Surrogate-model predictions

surrogate r2SCAN+rVV10 run on Ag2BaSnS4(001)/ferroelectric orthorhombic HfO2(100) finished: separation work = 0.74 J m-2
surrogate r2SCAN+rVV10 run on P63/mcm Zr5Ge3(10-10) on Pm-3m AuZn(110) finished: separation work = 3.5 J m-2
surrogate r2SCAN+rVV10 run on P-3m1 Ti2O(01-11) on Pnma BaCO3(100) (remark: this method failed a lab check: work of separation) finished: separation work = 1.19 J m-2
surrogate r2SCAN+rVV10 run on Co2MnSn(111)/Nb2AlC(0001) finished: separation work = 5 J m-2
surrogate r2SCAN+rVV10 run on Fm-3m Pt(100) on F-43m CdS(100) (remark: this method failed a lab check: work of separation) finished: separation work = 2.59 J m-2
surrogate r2SCAN+rVV10 run on P-421c Pd4S(001) on Fd-3m YIr2(110) finished: separation work = 4.09 J m-2
surrogate r2SCAN+rVV10 run on Nb2GaC(0001)/GaAs(110) (remark: this method failed a lab check: work of separation) finished: separation work = 3.04 J m-2
surrogate r2SCAN+rVV10 run on NdGa2(10-11)/Nb2AlC(0001) finished: separation work = 3.43 J m-2
surrogate r2SCAN+rVV10 run on CuCl(110)/Ag2O(110) finished: separation work = 0.65 J m-2
surrogate r2SCAN+rVV10 run on Ti2O(0001)/ThN(100) finished: separation work = 2.91 J m-2
surrogate r2SCAN+rVV10 run on P21/c HfO2(10-1) on P-3m1 MgBr2(0001) finished: separation work = 0.29 J m-2
surrogate r2SCAN+rVV10 run on P63/mmc Lu(0001) on Pnma CoB(001) finished: separation work = 4.45 J m-2
surrogate r2SCAN+rVV10 run on TiH2(101)/Ti3AlC(100) finished: separation work = 2.82 J m-2
surrogate r2SCAN+rVV10 run on SrTe(100)/CaF2(111) finished: separation work = 0.4 J m-2
surrogate r2SCAN+rVV10 run on TbHg(110)/InNbO4(010) (remark: this method failed a lab check: work of separation) finished: separation work = 2.36 J m-2
surrogate r2SCAN+rVV10 run on Ni3N(10-11)/Ag2F(10-10) finished: separation work = 2.6 J m-2
surrogate r2SCAN+rVV10 run on ZnAs(001)/ZnF2(101) finished: separation work = 0.65 J m-2
surrogate r2SCAN+rVV10 run on LaZn5(10-10)/BaO(100) (remark: this method failed a lab check: work of separation) finished: separation work = 0.93 J m-2
surrogate r2SCAN+rVV10 run on Ta5Si3(211)/Fe(110) finished: separation work = 4.2 J m-2
surrogate r2SCAN+rVV10 run on Ni3S2(21-31)/RbTmO2(10-14) (remark: this method failed a lab check: work of separation) finished: separation work = 0.61 J m-2
surrogate r2SCAN+rVV10 run on Ag(110)/Sr2Sn(001) (remark: this method failed a lab check: work of separation) finished: separation work = 1.37 J m-2
surrogate r2SCAN+rVV10 run on TbAs(100)/CaTe(100) (remark: this method failed a lab check: work of separation) finished: separation work = 0.5 J m-2
surrogate r2SCAN+rVV10 run on Pm-3m YAg(110) on P-3c1 Mg4Ta2O9(0001) (remark: this method failed a lab check: work of separation) finished: separation work = 1.16 J m-2
surrogate r2SCAN+rVV10 run on RbHoO2(10-14)/LaCuOSe(101) finished: separation work = 0.89 J m-2